Q: What does ML-HSE give for PuGd3O8 (space group Cmcm, No. 63)?
A: The estimated energy gap is 2.59 eV.

Q: What does ML-r2SCAN+rVV10 with HSE06 band edges give for P4_2/nmc Zn3P2(001) on a P4/nmm BaHI(001) substrate?
A: The Ev(Zn3P2) - Ev(BaHI) is 2.36 eV.

Task: estimate the ML-r²SCAN result for HfTiZn4O8 (space group I-42d) (temperature: 300).
Answer: isotopically pure average lattice thermal conductivity at room temperature (r2SCAN, BTE) 7.5 W/mK

Q: What does ML-HSE give for Sb vacancy in Ga7AlSb8 (space group F-43m) (remark: further charges may be stable)?
A: The E(-1/0) - E_VBM is 0.42 eV.

Q: What does ML-r2SCAN+rVV10 with HSE06 band edges give for Y vacancy in YAu3Te3 (space group R-3) (remark: further charges may be stable)?
A: The E(-1/0) - E_VBM is 0.01 eV.

Q: What does ML-r2SCAN+rVV10 give for amorphous 81TiO2–11.3Y2O3–7.7Ga2O3 (mol%) (remark: a learned potential made the glass)?
A: The formation energy relative to the pure elements is -3.30 eV per atom.

Q: What does ML-r²SCAN give for Nb8MgO14 (space group Pbam, No. 55)?
A: The effective mass of electrons is 2.08 m0.

Task: estimate the ML-r²SCAN result for AlScAg2O4 (space group I-4, No. 82).
Answer: hole effective mass mh* 5.6 m0

Task: estimate the ML-r2SCAN on a learned potential's paths result for Zr vacancy hopping in IrZr5Si3 (space group P6_3/mcm, No. 193) (path: the easiest).
Answer: barrier height for migration 1.45 eV

Q: What does ML-r²SCAN give for Co3Ge2(10-11) (space group P-3m1, No. 164)?
A: The work function Φ is 4.62 eV.

Task: estimate the ML-r²SCAN result for amorphous Co67B19P14 (remark: a learned potential made the glass).
Answer: formation energy relative to the pure elements -0.10 eV per atom

Task: estimate the ML-HSE result for a Zn-on-La substitution in Ga3Al3YLaP8 (space group P-1, No. 2) (remark: further charges may be stable).
Answer: E(-1/0) - E_VBM 0.12 eV